A fitted model's guesses (not calculations).

## BaO(100) on a BaTe(100) substrate
ML-r2SCAN+rVV10 with HSE06 band edges results
valence offset (film less substrate): -0.9 eV

## RbCaF₃(110) on a WSe₂(0001) substrate
ML-r2SCAN+rVV10 with HSE06 band edges results
valence offset (film less substrate): -4.6 eV